Predictions of a model fitted to DFT (not simulated directly).

Calculations on Al4Ga6Se15 (Ima2) with ML-DFT (r2SCAN) yield an ε_inf of 6.23. With ML-hybrid DFT (HSE06), we obtain for In2PSb (P-4m2) an ε_inf of 11.7. Calculations on In3Li3Rh4SnZr4 (R3m) with ML-HSE06, on the structure from r2SCAN+rVV10 yield a high-frequency dielectric constant (HSE06) of 17.7. Calculations on CdMgO6Ti2 (R3) with ML-DFT (r2SCAN) yield an electronic part of the relative permittivity at the r²SCAN level of 4.87. With ML-DFT (r2SCAN), we obtain for TlAsF6 (R-3m) an ε_inf of 2.35. Calculations on Cu10B3Au5O12 (P-1) with ML-DFT (r2SCAN) yield an electronic part of the relative permittivity at the r²SCAN level of 6.85. With ML-DFT (r2SCAN), we obtain for CaLa2Y3Mg2BiO12 (P4122) an electronic part of the relative permittivity at the r²SCAN level of 4.13. With ML-hybrid DFT (HSE06), we obtain for CSn (P63mc) an ε_inf of 8.7. Calculations on F32InNb4Rh3 (Cm) with ML-hybrid DFT (HSE06) yield an ε_inf of 2.52. With ML-hybrid DFT (HSE06), we obtain for AlInO5Sn (Cc) an ε_inf of 3.54. Calculations on BaK7O24PdTa7 (R3m) with ML-DFT (r2SCAN) yield an ε_inf of 5.50. Calculations on Ca3Co2O7 (Cc) with ML-hybrid DFT (HSE06) yield an ε_inf of 8.2. With ML-r2SCAN and HSE06, we obtain for A-site-ordered spinel Cr4CuGaS8 an ε_inf of 8.2. With ML-hybrid DFT (HSE06), we obtain for F7LuPt (P2_1/c) an ε_inf of 2.56. With ML-HSE06, on the structure from r2SCAN+U, we obtain for GdO8RbW2 (C2/c) an ε_inf of 3.91. With ML-DFT (r2SCAN), we obtain for AsLa9O9Sb2 (R-3) an ε_inf of 7.75.